Estimated by a model fitted to DFT

estimated r2SCAN+rVV10 run on I4/mcm RbN3(101) covered by P4/mbm Mo3B2(100) (remark: this method failed a lab check: work of separation) finished: work of interfacial separation = 0.95 J/m²
estimated r2SCAN+rVV10 run on Pm-3m HfIr3(100) on P6/mmm YSi2(10-10) finished: work of interfacial separation = 6.74 J/m²
estimated r2SCAN+rVV10 run on I-4 Cu2ZnSnS4(100) covered by P-42_1c Pd4Se(001) (remark: this method failed a lab check: work of separation) finished: work of interfacial separation = 2.27 J/m²
estimated r2SCAN+rVV10 run on P2_1/m HfSe3(001) covered by Pnnm CrB4(101) (remark: this method failed a lab check: work of separation) finished: work of interfacial separation = 0.74 J/m²
estimated r2SCAN+rVV10 run on F-43m GaAs(111)B covered by Cmcm ZrTe5(010) (remark: this method failed a lab check: work of separation) finished: work of interfacial separation = 0.38 J/m²
estimated r2SCAN+rVV10 run on P21/m HfSe3(001) on Fm-3m BaF2(111) finished: work of interfacial separation = 0.28 J/m²
estimated r2SCAN+rVV10 run on Pbam Bi2Al4O9(100) covered by P-4m2 InGaP2(112) [zincblende (110)] finished: work of interfacial separation = 0.84 J/m²
estimated r2SCAN+rVV10 run on R-3m GaGeTe(0001) covered by Fm-3m Al(100) (remark: this method failed a lab check: work of separation) finished: work of interfacial separation = 0.26 J/m²
estimated r2SCAN+rVV10 run on R-3m MgB9N(10-11) on P63mc ZnO(10-10) finished: work of interfacial separation = 2.46 J/m²
estimated r2SCAN+rVV10 run on P4_2/mnm SnO2(100) covered by Fm-3m PtSn2(111) (remark: this method failed a lab check: work of separation) finished: work of interfacial separation = 0.8 J/m²
estimated r2SCAN+rVV10 run on F-43m ZnSe(110) covered by Pnma La2TiO5(100) finished: work of interfacial separation = 1.37 J/m²
estimated r2SCAN+rVV10 run on Co(0001) on TiSi2(010) (C49 structure) (remark: this method has passed no lab check, and failed one on pairs that react) finished: work of separation (WoS) = 4.05 J/m²